Fm-3m PbS(110) on Pnnm CrB4(101)
functional: ML-r²SCAN+rVV10
remark: this method failed a lab check
interfacial work of separation: 1.22 J m-2

Lu3YBa3O9 [R-3m]
functional: ML-r²SCAN
directionally averaged lattice thermal conductivity κl at 300 K for a monoisotopic composition (Peierls–Boltzmann equation, r2SCAN): 2.47 W m-1 K-1

TiUPa [P-6m2], paired Pa-on-Ti and Ti-on-Pa antisites, charge: 0
functional: ML-r²SCAN
antisite pair formation energy (nearby sites): 0.14 eV

W3Rh/amorphous HfO2 stack
functional: ML-r²SCAN
remark: a learned potential made the glass
work of separation with slabs frozen at the interface geometry: 2.73 J m-2

Be5Au in contact with SiGe (001)
functional: ML-r²SCAN with HSE06 band edges
remark: this method failed a lab check
n-SBH: 0.76 eV

Ir (001) on top of monoclinic tungsten trioxide-structured WO3 (−101)
functional: ML-r²SCAN+rVV10 with HSE06 band edges
n-SBH: 0.07 eV

V2TcMg10O17 [P212121]
functional: ML-r²SCAN+U+rVV10
predicted VBM–CBM gap: 1.19 eV

Al7Mn8MgNa9F48 [Pna21]
functional: ML-r²SCAN+U and HSE06
electronic dielectric constant: 1.99

In0.6875Al0.3125As0.375Sb0.625/In0.875Ga0.125Sb on InAs0.375Sb0.625(001)
functional: ML-HSE06+SOC
remark: this method failed a lab check
VBM of the first layer relative to the second layer: -0.28 eV

PaY2Tl2S6 [C2/m], Sc_{Tl} defect
functional: ML-HSE06
remark: further charges may be stable
transition level ε(+/0) measured from the VBM: 1.66 eV

Sn3As2(0 0 1) surface [Pnma]
functional: ML-r²SCAN
E_vac − EF: 4.35 eV

Cr (110) on top of wurtzite-structured BeO (10−10)
functional: ML-r²SCAN+rVV10 with HSE06 band edges
n-SBH: 4.99 eV

SrLi3P2 [C2/m], C_{P} defect, under the most favorable growth conditions for the defect
functional: ML-r²SCAN+rVV10 with HSE06 band edges
remark: further charges may be stable
formation energy (EF = Eg/2): 3.07 eV

CuBC4N4 [P-43m], interstitial H
functional: an ML model of the study of a defect (r²SCAN, against HSE06's band edges)
remark: further charges may be stable
ΔHf of the defect at EF = E_VBM + Eg/2 in its most favorable growth limit: 1.65 eV

a-(Ta2O5)0.361(SiO2)0.327(ZrO2)0.313
functional: ML-r²SCAN with HSE06's shift
remark: a learned potential made the glass; this method failed a lab check
predicted Tauc gap: 4.92 eV

InNb4Ti2Fe [P4/mmm]
functional: ML-r²SCAN
bulk modulus: 144 GPa